Machine-learning estimates, not calculations

formula & method & remark & work of separation [J/m²] \\
\hline
Fd-3m MgCu2(110) on Pm-3m Ti3InN(110) & ML-predicted r2SCAN+rVV10 & - & 3.6 \\
Ta2Si(101) (CuAl2 type)/Hf(0001) interface & ML-predicted r2SCAN+rVV10 & this method has passed no lab check, and failed one on pairs that react & 4.2 \\
P4/mmm TiAl(101) on Pnma LaBO3(100) & ML-predicted r2SCAN+rVV10 & this method failed a lab check: work of separation & 1.5 \\
Cmcm TaB(010) on R-3m Bi4Se3(0001) & ML-predicted r2SCAN+rVV10 & - & 2.7 \\
I4/m Ta4N5(001) on F-43m NiMnSb(100) & ML-predicted r2SCAN+rVV10 & - & 2.5 \\
YZn(100) deposited on NaN3(01-12) & ML-predicted r2SCAN+rVV10 & this method failed a lab check: work of separation & 0.8 \\
TaN(10-11) (P-6m2) deposited on Ba3Nb2O8(0001) & ML-predicted r2SCAN+rVV10 & this method failed a lab check: work of separation & 1.2 \\
Pt(100) deposited on BaCl2(001) & ML-predicted r2SCAN+rVV10 & this method failed a lab check: work of separation & 0.8 \\
CuAu(101) deposited on Te2SO7(110) & ML-predicted r2SCAN+rVV10 & this method failed a lab check: work of separation & 0.7 \\
NbRh3(100) deposited on Zr3Te(110) & ML-predicted r2SCAN+rVV10 & - & 5.2 \\
SnS2(0001) deposited on InSb(111)A & ML-predicted r2SCAN+rVV10 & - & 0.3 \\
Ti3AlN(111) deposited on PdSi(011) & ML-predicted r2SCAN+rVV10 & - & 3.3 \\
Bi2MgO6(110) deposited on HfGeO4(112) & ML-predicted r2SCAN+rVV10 & - & 1.5 \\
Mg(0001) on Nb2O5(110) (B-type pentoxide structure) & ML-predicted r2SCAN+rVV10 & this method failed a lab check: a work of adhesion's change between two substrates & 1.5 \\
P63/mmc C(0001) on C2/m In2Ge2O7(010) & ML-predicted r2SCAN+rVV10 & this method failed a lab check: work of separation & 0.3 \\
YMg(110) deposited on ZnAl2Se4(100) & ML-predicted r2SCAN+rVV10 & this method failed a lab check: work of separation & 1.4 \\
IrGe(011) deposited on Y2BiO2(101) & ML-predicted r2SCAN+rVV10 & - & 1.5 \\
TiSi2(010) (Cmcm) deposited on ZnSb(100) & ML-predicted r2SCAN+rVV10 & this method failed a lab check: work of separation & 1.6 \\
TiSi2(001) (Cmcm) deposited on NiGe(011) & ML-predicted r2SCAN+rVV10 & - & 2.1 \\
YSi(010) deposited on hexagonal NbN(10-12) & ML-predicted r2SCAN+rVV10 & - & 2.8 \\
P63/mmc Ti(10-11) on P-4m2 Si3Ge(210) [diamond structure (310)] & ML-predicted r2SCAN+rVV10 & this method failed a lab check: work of separation & 3.7 \\
Ni3B(001) deposited on NbC(100) & ML-predicted r2SCAN+rVV10 & - & 3.3 \\
Ag(111) deposited on YGe(111) & ML-predicted r2SCAN+rVV10 & - & 1.7 \\
AuZn(110) deposited on ZnSnSb2(110) & ML-predicted r2SCAN+rVV10 & this method failed a lab check: work of separation & 1.3 \\